Estimates for ideal, clean interfaces

* cubic LaS(100) grown on anti-ThCr2Si2-type La₂BiO₂(101): ML-predicted r2SCAN+rVV10 ideal work of separation 1.17 J/m²
* Ce(001) on B-ended HfB2(0001) (aluminium diboride structure): ML-predicted r2SCAN+rVV10 (remark: this method has passed no lab check, and failed one on pairs that react) ideal work of separation 5.06 J/m²
* B2 TiRe(111) grown on cubic ZnS(111)A: ML-predicted r2SCAN+rVV10 (remark: this method failed a lab check: work of separation) ideal work of separation 2.69 J/m²
* orthorhombic ScSi(010) grown on cubic SrMg(100): ML-predicted r2SCAN+rVV10 ideal work of separation 1.53 J/m²
* cubic YB₁₂(100) grown on orthorhombic Gd₃NbO₇(010): ML-predicted r2SCAN+rVV10 (remark: this method failed a lab check: work of separation) ideal work of separation 1.4 J/m²
* fcc Rh(100) grown on cubic Ca(110): ML-predicted r2SCAN+rVV10 ideal work of separation 3.27 J/m²
* hexagonal Ti(101̄1) grown on cubic KMnF₃(111): ML-predicted r2SCAN+rVV10 (remark: this method failed a lab check: work of separation) ideal work of separation 2.77 J/m²
* I41/amd WB(001) on I4/mmm Pt2Si(101): ML-predicted r2SCAN+rVV10 ideal work of separation 2.79 J/m²
* Fm-3m Ag(110) on P21/c Ba2TiO4(010): ML-predicted r2SCAN+rVV10 (remark: this method failed a lab check: work of separation) ideal work of separation 0.61 J/m²
* trigonal TiS₂(0001) grown on orthorhombic Pb₃O₄(110): ML-predicted r2SCAN+rVV10 ideal work of separation 0.33 J/m²
* hexagonal Re(0001) grown on cubic ScPt(110): ML-predicted r2SCAN+rVV10 ideal work of separation 3.46 J/m²
* hexagonal CuScO₂(112̄0) grown on orthorhombic SiS₂(110): ML-predicted r2SCAN+rVV10 ideal work of separation 0.46 J/m²
* hexagonal Mg(101̄1) grown on tetragonal MgSiAs₂(101): ML-predicted r2SCAN+rVV10 (remark: this method failed a lab check: work of separation) ideal work of separation 1.04 J/m²
* tetragonal ZrS(001) grown on monoclinic ScNbO₄(110): ML-predicted r2SCAN+rVV10 (remark: this method failed a lab check: work of separation) ideal work of separation 0.66 J/m²
* Im-3m Na(100) on Pnnm NiSb2(101): ML-predicted r2SCAN+rVV10 ideal work of separation 1.19 J/m²
* L12 Ni₃Si(100) grown on B2 VTc(100): ML-predicted r2SCAN+rVV10 ideal work of separation 5.19 J/m²
* rhombohedral As(0001) grown on monoclinic Co₂Al₉(101): ML-predicted r2SCAN+rVV10 ideal work of separation 1.44 J/m²
* orthorhombic Bi₂GeO₅(110) grown on trigonal CaZn₂As₂(101̄1): ML-predicted r2SCAN+rVV10 ideal work of separation 0.8 J/m²
* hexagonal Ti(0001) grown on hexagonal Pt₂Ge(112̄1): ML-predicted r2SCAN+rVV10 ideal work of separation 4.96 J/m²
* trigonal IrGe₄(101̄1) grown on cubic FeSi(100): ML-predicted r2SCAN+rVV10 (remark: this method failed a lab check: work of separation) ideal work of separation 2.97 J/m²
* cubic ScPt₃(100) grown on rhombohedral Ni₃Se₂(101̄1): ML-predicted r2SCAN+rVV10 ideal work of separation 2.17 J/m²
* Ti(0001) on YTaO4(−111) (M′-fergusonite structure): ML-predicted r2SCAN+rVV10 (remark: this method failed a lab check: a work of adhesion's change between two substrates) ideal work of separation 2.45 J/m²
* Fm-3m CeO2(111) on Pnma SrCaGe(100): ML-predicted r2SCAN+rVV10 ideal work of separation 1.13 J/m²
* cubic V₃Si(100) grown on tetragonal NbAs(103): ML-predicted r2SCAN+rVV10 ideal work of separation 3.05 J/m²